Machine-learning estimates, not calculations

According to ML-r2SCAN+rVV10, Pm-3m PrHg (111) on top of P6_3/mmc Ti3AlC2 (0001) has an ideal work of separation of 2.77 J/m^2.
According to ML-r2SCAN+rVV10, Au (001)/fluorite-type CeO2 (110) (remark: this method failed a lab check: a work of adhesion's change between two substrates) has an ideal work of separation of 0.92 J/m^2.
According to ML-r2SCAN+rVV10, P-3m1 MgBr2 (0001) on top of P4_12_12 TeO2 (110) has an ideal work of separation of 0.17 J/m^2.
At the ML-r2SCAN+rVV10 level, F-43m AlSb(110) on I-42d CdSnAs2(110) shows an ideal work of separation of 1.49 J/m^2.
According to ML-r2SCAN+rVV10, I-42d ZnSnP2(110) on Pnma CaZrO3(100) has an ideal work of separation of 1.31 J/m^2.
At the ML-r2SCAN+rVV10 level, R-3m B(01-12) on P42/nmc HfO2(001) shows an ideal work of separation of 2.97 J/m^2.
According to ML-r2SCAN+rVV10, Fm-3m Xe (110) on top of R-3m RbNdSe2 (10-14) has an ideal work of separation of 0.13 J/m^2.
According to ML-r2SCAN+rVV10, P-3m1 Sc2C (01-11) on top of Pm-3m CsBr (110) (remark: this method failed a lab check: work of separation) has an ideal work of separation of 0.7 J/m^2.
According to ML-r2SCAN+rVV10, P6_3/mmc Ru (10-11) on top of Fm-3m NaCl (100) (remark: this method failed a lab check: work of separation) has an ideal work of separation of 0.52 J/m^2.
At the ML-r2SCAN+rVV10 level, P-42_1m BaS3 (001) on top of R-3m NaHF2 (01-12) shows an ideal work of separation of 0.27 J/m^2.
According to ML-r2SCAN+rVV10, Fm-3m Au (111) on top of Ibam SiSe2 (110) (remark: this method failed a lab check: work of separation) has an ideal work of separation of 0.36 J/m^2.
At the ML-r2SCAN+rVV10 level, Imm2 Cu2GeTe3 (010) on top of I4/mmm ZrAl3 (101) shows an ideal work of separation of 1.61 J/m^2.
According to ML-r2SCAN+rVV10, Im-3m W (110) on top of I-42d ZnSiAs2 (110) (remark: this method failed a lab check: work of separation) has an ideal work of separation of 2.97 J/m^2.
According to ML-r2SCAN+rVV10, P6_3/mmc Ho (10-10) on top of Pnma Pt3Ge2 (100) has an ideal work of separation of 4.18 J/m^2.
At the ML-r2SCAN+rVV10 level, Pm-3n Nb3Pt (110) on top of Fd-3m YNi2 (110) shows an ideal work of separation of 4.69 J/m^2.
At the ML-r2SCAN+rVV10 level, Im-3m Na (100) on top of R-3m KHoS2 (10-14) (remark: this method failed a lab check: work of separation) shows an ideal work of separation of 0.67 J/m^2.
According to ML-r2SCAN+rVV10, I4_1/amd YSi2 (101) on top of P4/mmm TaRu (111) has an ideal work of separation of 4.12 J/m^2.
At the ML-r2SCAN+rVV10 level, I-42m Zr3GeO8 (001) on top of P-3m1 Cs2PtC2 (11-20) shows an ideal work of separation of 0.79 J/m^2.
At the ML-r2SCAN+rVV10 level, Fm-3m Au (110) on top of Pm-3m NdZn (100) shows an ideal work of separation of 3.17 J/m^2.
At the ML-r2SCAN+rVV10 level, Os(0001) on CaWO4(001) (scheelite structure) (remark: this method failed a lab check: a work of adhesion's change between two substrates) shows an ideal work of separation of 0.87 J/m^2.
At the ML-r2SCAN+rVV10 level, Fm-3m Li3Sb (100) on top of Pm-3m Ca3PN (110) shows an ideal work of separation of 1.18 J/m^2.
According to ML-r2SCAN+rVV10, P6_3/mmc Pm (0001) on top of P6_3/mmc Os (10-11) has an ideal work of separation of 4.15 J/m^2.
According to ML-r2SCAN+rVV10, Be (0001)/rock salt-type TiN (001) (remark: this method has passed no lab check, and failed one on pairs that react) has an ideal work of separation of 1.69 J/m^2.
At the ML-r2SCAN+rVV10 level, F-43m InAs (110) on top of P4_2/mnm FeGa3 (101) shows an ideal work of separation of 1.87 J/m^2.